1. Ni₅Ga₃/diamond(111) stack: ML-r²SCAN interfacial energy 3.43 J/m^2
2. ErAu/Ge(110) stack: ML-r²SCAN interfacial energy 0.04 J/m^2